Estimates, from a fitted model

# ML-estimated bulk modulus [GPa]; ML-estimated Hill shear modulus [GPa]; ML-estimated Debye characteristic temperature [K]
C2 La2 Tc1, 90 42.9 280